| Compound | Space group | System | Method | Remark | Result |
|---|---|---|---|---|---|
| CaV4O10 | Pmm2 | (1 3 2)-oriented surface | ML-r²SCAN | - | workfunction 5.56 eV |
| CoMoTeO6 | P1 | Ni_Co | ML-DD-RSH-CAM | further charges may be stable | (1+/0) charge transition level above the VBM 1.46 eV |
| a-Nb0.7Si0.3O1.71N0.43 on 4H-SiC | - | - | ML-r2SCAN with hybrid band edges | a learned potential made the glass; this method failed a lab check | E_c(insulator) - E_c(semiconductor) -0.20 eV |
| InGa4As5 | Imm2 | - | ML-r2SCAN+rVV10 | - | effective mass (holes) 0.36 m0 |